Estimated by a model fitted to DFT

We ran ML-predicted HSE06 on the Fe interstitial directly beside Na substituting for In in In0.5Ga0.5As, with In and Ga in alternate (001) planes (the real alloy is mostly random) and found that its neutral complex dissociation energy is 1.52 eV.

We ran ML-predicted HSE06 on a complex of Si substituting for In and interstitial Cr in bixbyite In2O3 (Ia-3) and found that its binding energy (positive if they attract) (between neutral defects) is 0.84 eV.

When Ga on Ge's site next to interstitial Ni in germanium is calculated with estimated HSE06, the binding energy (positive if they attract) (Ga_Ge(-1) + Ni_i(0) → Ga_Ge–Ni_i(-1)) is 0.11 eV.

We ran estimated HSE06 on Sn on Ge's site next to a vacancy of Ge in SiGe, ordered as zinc blende (the real alloy is random) and found that its fixed-charge binding energy for Sn_Ge(0) + v_Ge(-2) → Sn_Ge–v_Ge(-2) is 0.53 eV.

When the K_Si-F_i complex in α-quartz SiO2 is calculated with surrogate HSE06, the complex binding energy for total charge -3 is 0.1 eV.

We ran ML-HSE06 on an extra, interstitial Mn atom beside a missing Ga atom in zinc-blende GaSb and found that its binding energy associated with v_Ga(-1) + Mn_i(+2) → v_Ga–Mn_i(+1) is 1.45 eV.

We ran ML-predicted HSE06 on a single K interstitial paired with the C_Zn substitutional defect at nearest-neighbour distance in zinc-blende ZnTe and found that its pair binding energy for a Fermi level at the conduction band's bottom is 1.13 eV.

When the In_Ga substitutional defect immediately neighbouring F at an interstitial site in zinc-blende GaP is calculated with ML-HSE06, the binding energy (positive if they attract) (Fermi level at mid-gap) is 0.11 eV.

We ran estimated HSE06 on C on O's site next to Mo on Ga's site in β-Ga2O3 (C2/m) and found that its energy gain upon C_O(0) + Mo_Ga(0) → C_O–Mo_Ga(0) is 0.9 eV.

When F at a site normally held by O paired with one Li atom in an interstitial position at nearest-neighbour distance in monoclinic ZrO2 is calculated with estimated HSE06, the neutral complex dissociation energy is 0.37 eV.

When Lu in place of one Si atom next to a Fe atom at an interstitial site in zircon, ZrSiO4 is calculated with ML-HSE06, the binding energy associated with Lu_Si(-1) + Fe_i(+1) → Lu_Si–Fe_i(0) is 0.74 eV.

When a nitrogen interstitial beside scandium in place of one germanium atom in rutile GeO2 (P42/mnm) is calculated with ML-predicted HSE06, the equilibrium binding energy at mid-gap is 0.93 eV.